Machine-learning estimates, not calculations

Crystal, Functional, Remark, Work of separation W_sep [J/m2]
polar orthorhombic ZrO2(110)/tetragonal InGaAs2(100) [zincblende (110)] interface, estimated r²SCAN+rVV10, -, 0.78
tetragonal WB(001)/hexagonal CdS(11-20) interface, estimated r²SCAN+rVV10, this method failed a lab check: work of separation, 1.07
cubic LaMg2(100)/CsCl-type TiRe(100) interface, estimated r²SCAN+rVV10, -, 3.58
rhombohedral SrSn2As2(0001)/rhombohedral YOF(0001) interface, estimated r²SCAN+rVV10, this method failed a lab check: work of separation, 0.24
monoclinic NbSe3(10-1)/hexagonal YSi2(11-20) interface, estimated r²SCAN+rVV10, -, 0.57
Fd-3m YIr2(100) on Fm-3m SrO(100), estimated r²SCAN+rVV10, this method failed a lab check: work of separation, 1.81
orthorhombic Ca2SnO4(010)/zircon-type ZrSiO4(100) interface, estimated r²SCAN+rVV10, -, 2.4
P-3m1 TiS2(0001) on Fm-3m CaS(100), estimated r²SCAN+rVV10, -, 0.37
I41/amd Sn(101) on P4/mmm MnPt(110), estimated r²SCAN+rVV10, -, 2.42
P-3m1 Ta2C(0001) on Fm-3m PtSn2(111), estimated r²SCAN+rVV10, -, 2.71
B2 TmTl(110)/cubic HfB12(110) interface, estimated r²SCAN+rVV10, -, 3.41
TiSi2(001) (Fddd)/tetragonal LaOF(100) interface, estimated r²SCAN+rVV10, this method failed a lab check: work of separation, 1.4
bcc Cs(110)/hexagonal Nb5N6(10-10) interface, estimated r²SCAN+rVV10, -, 0.95
anosovite-type Ta3N5(001)/triclinic HfZrO4(110) [baddeleyite (110)] interface, estimated r²SCAN+rVV10, -, 2.51
cubic antiperovskite Na3OCl(110)/chalcopyrite CuInTe2(103) interface, estimated r²SCAN+rVV10, -, 0.71
hexagonal Nb2AlC(0001)/face-centered cubic Rh(111) interface, estimated r²SCAN+rVV10, -, 6.08
413 MAX phase AlTi4N3(0001)/cubic Si(111) interface, estimated r²SCAN+rVV10, this method failed a lab check: work of separation, 4.03
NaCl-type TbAs(100)/cubic ErSb(100) interface, estimated r²SCAN+rVV10, -, 0.97
monoclinic TiO(20-1)/tetragonal CoGa3(100) interface, estimated r²SCAN+rVV10, -, 2.31
tetragonal SrGa4(112)/cubic ScPdSb(100) interface, estimated r²SCAN+rVV10, this method failed a lab check: work of separation, 1.72
Pm-3m ScAl3(110) on Fm-3m Ag(111), estimated r²SCAN+rVV10, -, 2
Fm-3m Co(111) on Fm-3m CaO(100), estimated r²SCAN+rVV10, this method failed a lab check: work of separation, 1
full-Heusler Co2FeAl(100)/orthorhombic Ni3B(001) interface, estimated r²SCAN+rVV10, -, 4.64
R-3c Ba3W2O9(01-12) on I41/amd TiO2(101), estimated r²SCAN+rVV10, -, 0.63